Neural-network predictions for known or invented materials:

Calculations on a Pt (110) contact to 1L-antimonene with ML-r2SCAN+rVV10 with HSE06 band edges (remark: this method failed a lab check) yield an electron barrier height of 1.0 eV.

Calculations on monolayer α-In2Se3 (tetrahedral In down) on Ca2N with ML-r2SCAN+rVV10 with HSE06 band edges (remark: this method failed a lab check) yield an electron barrier height of 0.3 eV.

With ML-r2SCAN+rVV10 with HSE06 band edges, we obtain for a VS2 contact to 1L-PtTe2 (remark: this method failed a lab check) an electron barrier height of 0.9 eV.

Calculations on a Pt (111) contact to 1L-h-BN with ML-r2SCAN+rVV10 with HSE06 band edges (remark: this method failed a lab check) yield an electron barrier height of 3.9 eV.

With ML-r2SCAN+rVV10 with HSE06 band edges, we obtain for monolayer SnO on RuAl(110) (remark: this method failed a lab check) an electron barrier height of 1.9 eV.

With ML-r2SCAN+rVV10 with HSE06 band edges, we obtain for a Re (10-10) contact to 1L-WSi2N4 (remark: this method failed a lab check) an electron barrier height of 0.8 eV.

Calculations on monolayer h-BN on RuO2(110) with ML-r2SCAN+rVV10 with HSE06 band edges (remark: this method failed a lab check) yield an electron barrier height of 3.9 eV.

Calculations on a Ga (010) contact to 1L-SnSe with ML-r2SCAN+rVV10 with HSE06 band edges (remark: this method failed a lab check) yield an electron barrier height of 0.7 eV.

With ML-r2SCAN+rVV10 with HSE06 band edges, we obtain for a TiTe2 contact to 1L-GeSe (remark: this method failed a lab check) an electron barrier height of 1.6 eV.

With ML-r2SCAN+rVV10 with HSE06 band edges, we obtain for an Os (0001) contact to 1L-ZrNCl (remark: this method failed a lab check) an electron barrier height of 0.4 eV.

With ML-r2SCAN+rVV10 with HSE06 band edges, we obtain for a ZrSiSe contact to 1L-PtTe2 (remark: this method failed a lab check) an electron barrier height of 0.9 eV.

Calculations on a Ga (010) contact to 1L-PdSe2 with ML-r2SCAN+rVV10 with HSE06 band edges (remark: this method failed a lab check) yield an electron barrier height of 0.9 eV.

With ML-r2SCAN+rVV10 with HSE06 band edges, we obtain for a NbC (100) contact to 1L-ZrS2 (remark: this method failed a lab check) an electron barrier height of 0.3 eV.

With ML-r2SCAN+rVV10 with HSE06 band edges, we obtain for monolayer WSi2N4 on Pd(100) (remark: this method failed a lab check) an electron barrier height of 1.1 eV.

With ML-r2SCAN+rVV10 with HSE06 band edges, we obtain for a Sb (0001) contact to 1L-GeSe (remark: this method failed a lab check) an electron barrier height of 1.0 eV.

Calculations on a VS2 contact to 1L-PdS2 with ML-r2SCAN+rVV10 with HSE06 band edges (remark: this method failed a lab check) yield an electron barrier height of 1.4 eV.

With ML-r2SCAN+rVV10 with HSE06 band edges, we obtain for a CoSi2 (110) contact to 1L-PtTe2 (remark: this method failed a lab check) an electron barrier height of 0.9 eV.

Calculations on a TaN (110) contact to 1L-MoSe2 with ML-r2SCAN+rVV10 with HSE06 band edges (remark: this method failed a lab check) yield an electron barrier height of 0.6 eV.

With ML-r2SCAN+rVV10 with HSE06 band edges, we obtain for an Al (100) contact to 1L-PdSe2 (remark: this method failed a lab check) an electron barrier height of 1.1 eV.

With ML-r2SCAN+rVV10 with HSE06 band edges, we obtain for a TaSe2 contact to 1L-PbI2 (remark: this method failed a lab check) an electron barrier height of 1.4 eV.

Calculations on a CoSi2 (111) contact to 1L-HfSe2 with ML-r2SCAN+rVV10 with HSE06 band edges (remark: this method failed a lab check) yield an electron barrier height of 0.3 eV.

Calculations on monolayer SnS on NbN(100) with ML-r2SCAN+rVV10 with HSE06 band edges (remark: this method failed a lab check) yield an electron barrier height of 0.5 eV.

With ML-r2SCAN+rVV10 with HSE06 band edges, we obtain for a Cu3Au (111) contact to 1L-InSe (remark: this method failed a lab check) an electron barrier height of 0.3 eV.

Calculations on monolayer ZrSe2 on Ti2CCl2 with ML-r2SCAN+rVV10 with HSE06 band edges (remark: this method failed a lab check) yield an electron barrier height of 0.2 eV.

With ML-r2SCAN+rVV10 with HSE06 band edges, we obtain for an Au (100) contact to 1L-HfSe2 (remark: this method failed a lab check) an electron barrier height of 0.3 eV.

With ML-r2SCAN+rVV10 with HSE06 band edges, we obtain for a Nb2CS2 contact to 1L-SnSe2 (remark: this method failed a lab check) an electron barrier height of 0.6 eV.

With ML-r2SCAN+rVV10 with HSE06 band edges, we obtain for a 1T-TaS2 contact to 1L-Bi2Te3 (remark: this method failed a lab check) an electron barrier height of 0.1 eV.

Calculations on monolayer InSe on AuAl2(111) with ML-r2SCAN+rVV10 with HSE06 band edges (remark: this method failed a lab check) yield an electron barrier height of 0.2 eV.

Calculations on a PdBi2 contact to 1L-GaSe with ML-r2SCAN+rVV10 with HSE06 band edges (remark: this method failed a lab check) yield an electron barrier height of 0.5 eV.

Calculations on a Mo (111) contact to 1L-GaS with ML-r2SCAN+rVV10 with HSE06 band edges (remark: this method failed a lab check) yield an electron barrier height of 1.0 eV.

With ML-r2SCAN+rVV10 with HSE06 band edges, we obtain for monolayer ZrS2 on 1T-TaS2 (remark: this method failed a lab check) an electron barrier height of 0.4 eV.

With ML-r2SCAN+rVV10 with HSE06 band edges, we obtain for a graphite contact to 1L-phosphorene (remark: this method failed a lab check) an electron barrier height of 0.7 eV.